Machine-learning estimates for known or invented materials.

Q: What does ML-r²SCAN+rVV10 with HSE06 band edges give for monolayer GaTe on TiS2 (remark: this method failed a lab check)?
A: The ΦBn is 1.8 eV.

Task: estimate the ML-r²SCAN result for the (101) Ba4SiTe2 surface (Pnma).
Answer: VBM depth below vacuum 2.5 eV

Q: What does ML-HSE give for Li6O(PO4)F (P-1)?
A: The estimated band gap Eg is 7.5 eV.

Task: estimate the ML-r²SCANh result for ordered Ba0.5Sr0.5WON2 (Pc).
Answer: ε_inf 6.7

Task: estimate the ML model of a dielectric-dependent hybrid + spin-orbit coupling result for BaHf0.75Sn0.25O3/Sr0.5Pb0.5HfO3 grown on PbSnO3(001) (remark: this method failed a lab check).
Answer: valence band offset of BaHf0.75Sn0.25O3 with respect to Sr0.5Pb0.5HfO3 -1.3 eV

Task: estimate the ML-r²SCAN result for LaAu2Ag3 (C2/m).
Answer: plasma frequency ωp 3.8 eV

Q: What does ML-r²SCAN+U give for Mg2RhVO6 (P21/c)?
A: The low-frequency dielectric constant is 52.

Task: estimate the ML-GGA-PBEsol result for TaTi4SiGe2 (I4/mcm).
Answer: compression modulus 159 GPa

Q: What does ML-HSE06 + spin-orbit coupling give for In0.875Al0.125P/In0.25Al0.75As grown on InAs0.25P0.75(001) (remark: this method failed a lab check)?
A: The conduction band offset of In0.25Al0.75As with respect to In0.875Al0.125P is 0.4 eV.

Q: What does ML-r²SCAN+rVV10 give for the (001) CaSO4 surface (Cmcm)?
A: The surface formation energy is 0.5 J/m2.

Task: estimate the ML-r²SCAN+rVV10 with HSE06 band edges result for Br replacing O in PrOCl (P4/nmm) (remark: further charges may be stable; 4f levels left out).
Answer: (+1/0) CTL above the VBM 5.4 eV

Task: estimate the ML-r²SCAN+rVV10 result for 1L-α-In2Se3 (octahedral In down)/As(0001).
Answer: ideal work of separation (unrelaxed) 0.3 J/m2

Q: What does an ML model of the study of a defect (r²SCAN, against HSE06's band edges) give for In replacing Te in Ag2CdSiTeS3 (Cm) (remark: further charges may be stable)?
A: The defect formation energy at mid-gap under the most favorable growth conditions is 1.9 eV.

Q: What does ML-r²SCAN give for Y2CuGa (P4/mmm)?
A: The G is 39 GPa.

Q: What does ML-r²SCAN+rVV10 give for the (031) Cs8Sb2Se surface (Immm)?
A: The VBM depth below vacuum is 1.7 eV.

Task: estimate the ML-HSEsol result for ScCr2SnS6 (R-3).
Answer: ε_inf 10